Surrogate-model predictions

{"formula": "TiN (001) on a B-terminated MgB2 (10−14) (aluminium diboride type) substrate", "xc": "ML-predicted r²SCAN+rVV10", "remark": "this method has passed no lab check, and failed one on pairs that react", "work of separation (WoS) [J m-2]": 1.1}
{"formula": "I4/mmm Sr2TiO4 (001) with a R-3m LaCuO2 (01-12) overlayer", "xc": "ML-predicted r²SCAN+rVV10", "work of interfacial separation [J m-2]": 1.1}
{"formula": "Fm-3m KF (100) with a P-3m1 Ni2In3 (10-10) overlayer", "xc": "ML-predicted r²SCAN+rVV10", "remark": "this method failed a lab check: work of separation", "work of interfacial separation [J m-2]": 0.3}
{"formula": "Cmcm CaAg (001) with a R-3m Bi (0001) overlayer", "xc": "ML-predicted r²SCAN+rVV10", "work of interfacial separation [J m-2]": 1.1}
{"formula": "Pm-3m PrMg(100) on Pnma Nb2C(100)", "xc": "ML-predicted r²SCAN+rVV10", "work of interfacial separation [J m-2]": 3}
{"formula": "Fd-3m LaRu2 (110) with an Im-3m W (110) overlayer", "xc": "ML-predicted r²SCAN+rVV10", "work of interfacial separation [J m-2]": 4.9}
{"formula": "Fm-3m MgS (100) with a Fm-3m RbBr (100) overlayer", "xc": "ML-predicted r²SCAN+rVV10", "work of interfacial separation [J m-2]": 0.2}
{"formula": "Im-3 IrAs3 (110) with a Pm-3m CoAl (110) overlayer", "xc": "ML-predicted r²SCAN+rVV10", "remark": "this method failed a lab check: work of separation", "work of interfacial separation [J m-2]": 2.5}
{"formula": "R-3m RbNdO2 (0001) with a R-3m RbHoSe2 (11-20) overlayer", "xc": "ML-predicted r²SCAN+rVV10", "work of interfacial separation [J m-2]": 0.4}
{"formula": "P63/mmc Ti (10-10) with an I4/mcm Nb5Si3 (110) overlayer", "xc": "ML-predicted r²SCAN+rVV10", "work of interfacial separation [J m-2]": 5.1}
{"formula": "I4/m Zr5Te4(100) on P63/mmc Be(0001)", "xc": "ML-predicted r²SCAN+rVV10", "work of interfacial separation [J m-2]": 0.7}
{"formula": "C2/m CuAl (11-2) with a P-3m1 Ni2In3 (01-11) overlayer", "xc": "ML-predicted r²SCAN+rVV10", "work of interfacial separation [J m-2]": 2.3}
{"formula": "Pnma TiB (101) with a P63/mmc PtSb (10-10) overlayer", "xc": "ML-predicted r²SCAN+rVV10", "work of interfacial separation [J m-2]": 3.4}
{"formula": "Ce (001) on a ZnAl2O4 (001) (spinel type) substrate", "xc": "ML-predicted r²SCAN+rVV10", "remark": "this method failed a lab check: a work of adhesion's change between two substrates", "work of separation (WoS) [J m-2]": 1.8}
{"formula": "Cmce Ba2PdF6 (100) with a Pnma TiB (210) overlayer", "xc": "ML-predicted r²SCAN+rVV10", "remark": "this method failed a lab check: work of separation", "work of interfacial separation [J m-2]": 2}
{"formula": "P-3m1 La2O3 (01-11) with a Cmcm HfTe5 (010) overlayer", "xc": "ML-predicted r²SCAN+rVV10", "remark": "this method failed a lab check: work of separation", "work of interfacial separation [J m-2]": 0.4}
{"formula": "Fm-3m Al (110) with a P6/mmm YSi2 (11-20) overlayer", "xc": "ML-predicted r²SCAN+rVV10", "work of interfacial separation [J m-2]": 1.4}
{"formula": "Fm-3m Yb (111) with a Pm-3m TiTc (110) overlayer", "xc": "ML-predicted r²SCAN+rVV10", "work of interfacial separation [J m-2]": 2.6}
{"formula": "P6/mmm YCo5 (10-10) with a P63/mcm Ti5Si3 (10-10) overlayer", "xc": "ML-predicted r²SCAN+rVV10", "work of interfacial separation [J m-2]": 4.9}
{"formula": "Fm-3m KF (100) with a R-3m RbNdO2 (10-14) overlayer", "xc": "ML-predicted r²SCAN+rVV10", "work of interfacial separation [J m-2]": 0.7}
{"formula": "Pt3Sn (111) on a LaScO3 (010) (orthorhombic perovskite type) substrate", "xc": "ML-predicted r²SCAN+rVV10", "remark": "this method failed a lab check: a work of adhesion's change between two substrates", "work of separation (WoS) [J m-2]": 1.5}
{"formula": "I41/amd Mg2NF (100) with a Cmcm ScGe (001) overlayer", "xc": "ML-predicted r²SCAN+rVV10", "remark": "this method failed a lab check: work of separation", "work of interfacial separation [J m-2]": 1.4}
{"formula": "P63/mmc Mo2GaC (10-12) with a P63/mmc Tm (0001) overlayer", "xc": "ML-predicted r²SCAN+rVV10", "work of interfacial separation [J m-2]": 3.8}
{"formula": "R-3c InBO3 (10-11) with a C2/m Pt3Si (11-1) overlayer", "xc": "ML-predicted r²SCAN+rVV10", "remark": "this method failed a lab check: work of separation", "work of interfacial separation [J m-2]": 1.1}